{"compound": "Sc3RbO5", "space_group": "C2/m, no. 12", "method": "ML-GW (G0W0@r2SCAN)", "predicted VBM–CBM gap [eV]": 6.08}
{"compound": "Tc2NiCa4O12", "space_group": "R-3m, no. 166", "method": "ML-r2SCAN+U", "effective mass (holes) [mₑ]": 3.03}
{"compound": "amorphous C:H (59 at.% H, 2.296 g/cm3)", "method": "ML-r2SCAN+rVV10", "remark": "a learned potential made the glass", "formation energy [eV per atom]": 0.08}
{"compound": "Ti6O(10-10)/CaTi2O4(001)", "method": "ML-r2SCAN+rVV10", "remark": "this method failed a lab check", "work of separation W_sep [J/m²]": 3.05}
{"compound": "Mg3AgZn", "space_group": "Cmcm", "system": "Zn and Mg on each other's sites, charge: 0", "method": "ML-DFT-r2SCAN", "close anti-site pair energy [eV]": 0.38}
{"compound": "Cu2In8S3", "space_group": "Cmmm, no. 65", "method": "ML-DFT-HSE06", "predicted VBM–CBM gap [eV]": 0.00}
{"compound": "ZrSe2(0001)/Al4C3(0001) stack", "method": "ML-r2SCAN+rVV10 with HSE06 band edges", "valence band offset of ZrSe2 with respect to Al4C3 [eV]": -0.17}
{"compound": "amorphous ZrO2 with a crystalline MgMoN2 metal gate, interfacial oxygen 4.5 nm⁻²", "method": "ML-DFT-r2SCAN", "remark": "a learned potential made the glass", "rigid work of separation [J/m²]": 4.58}
{"compound": "amorphous copper-yttrium-silicon (67 at.% Cu, 6 at.% Y and 27 at.% Si)", "method": "ML-DFT-r2SCAN", "remark": "a learned potential made the glass", "formation energy [eV per atom]": -0.12}
{"compound": "BeCaGe2O6", "space_group": "C2/c, no. 15", "method": "ML-DFT-r2SCAN", "static dielectric constant": 8.9}
{"compound": "amorphous Al54Ti34Zr12 oxide", "method": "ML-DFT-r2SCAN", "remark": "a learned potential made the glass", "static relative permittivity": 16.2}
{"compound": "HfNi2Ga/β-Ga2O3(010) stack", "method": "ML-r2SCAN with HSE06 band edges", "remark": "this method failed a lab check", "barrier height Φ_Bn [eV]": 0.22}
{"compound": "KLi2(OH)3", "space_group": "P21/m", "method": "ML-DFT-r2SCAN", "effective mass (holes) [mₑ]": 5.6}
{"compound": "Si3O3N2", "space_group": "Cmc21, no. 36", "method": "ML-DFT-r2SCAN", "ε_∞ (r2SCAN)": 2.88}
{"compound": "monolayer Bi2Se3 on Co(10-10)", "method": "ML-r2SCAN+rVV10 with HSE06 band edges", "remark": "this method failed a lab check", "barrier height Φ_Bn [eV]": -0.58}
{"compound": "CuCo2Y4", "space_group": "Cm, no. 8", "system": "(010) face", "method": "ML-RPBE", "S adsorption energy (RPBE) [eV]": -3.27}
{"compound": "MgF2(100)/SrMg2N2(0001) stack", "method": "ML-r2SCAN+rVV10 with HSE06 band edges", "valence band offset of MgF2 with respect to SrMg2N2 [eV]": -6.46}
{"compound": "LuSi/AlP(110) stack", "method": "ML-DFT-r2SCAN", "interfacial energy σ [J/m²]": 0.07}
{"compound": "Ta3ScN4", "space_group": "Pm-3m, no. 221", "method": "ML-DFT-r2SCAN", "K_0 [GPa]": 318}
{"compound": "AgYSrS3", "space_group": "P21/m, no. 11", "method": "ML-r2SCAN and r2SCAN+rVV10", "static dielectric constant": 14.0}
{"compound": "film of ScAs(100) on Pb2ZrTiO6(110) [perovskite (100)]", "method": "ML-r2SCAN+rVV10 with HSE06 band edges", "remark": "this method failed a lab check", "barrier height Φ_Bn [eV]": 0.60}
{"compound": "Pu2CaSr3As6", "space_group": "P-1, no. 2", "method": "ML-DFT-r2SCAN", "effective mass (holes) [mₑ]": 1.79}
{"compound": "41.8Ta2O5·22.1Nb2O5·23SiO2·13.1TiO2 glass", "method": "ML-DFT-r2SCAN", "remark": "a learned potential made the glass", "static relative permittivity": 17.1}
{"compound": "amorphous gallium-tellurium-selenium (9 at.% Ga, 42 at.% Te and 49 at.% Se)", "method": "ML-r2SCAN+rVV10", "remark": "a learned potential made the glass", "dens. [g cm⁻³]": 5.09}